Output of a DFT surrogate for materials that may not exist:

When YZr2Pt3Sb3Te [Cc, No. 9] is calculated with ML-DFT (r2SCAN), the hole mass is 0.6 m_e.
We ran ML-DFT (r2SCAN) on Sc4V7C9 [Cm, No. 8] and found that its bulk modulus is 199 GPa.
We ran ML-DFT (r2SCAN) on CaY2HfSe3S3 [P-1, No. 2] (at a temperature of 300 K) and found that its isotopically pure lattice thermal conductivity is 4 W/(m K).
We ran ML-r2SCAN+rVV10 on TiN(001) on Si-ended La2SiO5(010) (X1 oxyorthosilicate structure) (remark: this method failed a lab check) and found that its work of separation is 1.0 J/m².
When 1L-GaS/CoSi2(111) is calculated with ML-r2SCAN+rVV10, the unrelaxed work of separation is 0.3 J/m².
When the (001) surface of Sr9ScGaSiPt2O18 [P21/c] is calculated with ML-DFT (r2SCAN), the surface energy is 1.1 J/m2.
When Pd_F in SrZnPF [P4/nmm, No. 129] is calculated with ML-r2SCAN with HSE06 band edges (remark: further charges may be stable), the transition level above valence band (0/-1) is 0.7 eV.
We ran ML-DFT (r2SCAN) on CaPt6Ga4 [P-6m2, No. 187] and found that its formation energy is -0.8 eV/atom.
We ran ML-DFT (r2SCAN) on a neutral O vacancy in Gd2YH3O3 [Imm2] (O-rich) and found that its formation energy is 6.4 eV.
When Rb2Li5BiIrO7 [P-1] is calculated with ML-r2SCAN and HSE06, the static dielectric constant is 10.
When amorphous Ga92H8 at 2.745 g/cm³ is calculated with ML-r2SCAN+rVV10 (remark: a learned potential made the glass), the formation energy is 0.2 eV/atom.
We ran ML-DFT (r2SCAN) on CuGaHfSe2S [P-1, No. 2] and found that its bulk modulus is 34 GPa.
We ran ML-r2SCAN+rVV10 with HSE06 band edges on NaI(100) [Fm-3m] deposited on BaTiO3(110) [Pm-3m] and found that its valence offset (film less substrate) is 1.1 eV.
When the largely disordered Lu3W–a-HfO2 interface, with 7 interfacial O atoms per nm² is calculated with ML-DFT (r2SCAN) (remark: a learned potential made the glass; this method failed a lab check), the effective work function is 3.3 eV.
We ran ML-r2SCAN, quasi-harmonic to first order on LuSbO4 [C2/m, No. 12] and found that its mean linear thermal expansion at 300 K by r2SCAN is 4 10⁻⁶/K.
We ran ML-DD-RSH-CAM on Ce on Sr's site in Sr(SCN)2 [C2/c] (remark: further charges may be stable) and found that its transition level above valence band (0/-1) is 5.1 eV.